Estimated by a model fitted to DFT

Ti-terminated 312 MAX-type Ti3AlC2(0001)–Nb(110) interface by ML-estimated r2SCAN+rVV10 (remark: this method has passed no lab check, and failed one on pairs that react) => interface separation energy 4.43 J/m2
Pa-3 PtP2(110)/Cmcm InI(010) interface by ML-estimated r2SCAN+rVV10 => work of separation per unit area 0.84 J/m2
Fd-3m LiGa(100) on Pm-3n V3Si(100) by ML-estimated r2SCAN+rVV10 => work of separation per unit area 2.48 J/m2
Pm-3m LiTl(110)/Cmce CoGe2(110) interface by ML-estimated r2SCAN+rVV10 => work of separation per unit area 1.74 J/m2